Surrogate-model predictions

With ML-predicted HSE, we obtain for V(C)-mediated Bi(C) diffusion in 3C-carborundum [F-43m] (charge state -2) a migration barrier of 4.82 eV.

Calculations on fluorine in an interstitial position neighboring lithium in an interstitial position in monoclinic hafnium(IV) oxide [P2_1/c] with ML-estimated HSE (remark: shallow levels aren't counted) yield a (+1/0) thermodynamic transition level above the valence band edge of 1.04 eV.